Provenance: each value below was estimated by a machine-learned model emulating the named method, and none was calculated or measured. Some random noise has been added.

For a system consisting of a defect pair of tin on the germanium site and strontium on the silicon site in zinc-blende Si$_{0.5}$Ge$_{0.5}$ (an ordered alloy), the ML-predicted HSE06 binding energy E$_b$ (positive means attraction) for neutral defects is 0.3 eV.
This section concerns Ag on Si's site next to Au on Si's site in diamond cubic Si (Fd-3m), whose binding energy of the complex (energy released on pairing) for neutral pair from neutral constituents in ML-predicted HSE06 is 0.80 eV.
We consider Si (silicon) containing interstitial H attached to a vacant site bordered by one Sb in substitutional positions (remark: all defects neutral), for which the ML-predicted HSE06 stepwise interstitial binding energy is 2.16 eV.
Result for the (Fᵢ–Fᵢ) defect complex in diamond cubic silicon, ML-predicted HSE06 level, binding energy Eb (positive if bound) for neutral pair from neutral constituents: 1.5 eV.
For Ba on Ge's site next to Pt on Ge's site in diamond-cubic Ge (Fd-3m), the pairing energy (neutral defects, isolated defects minus complex) at the ML-predicted HSE06 level of theory is 1.51 eV.
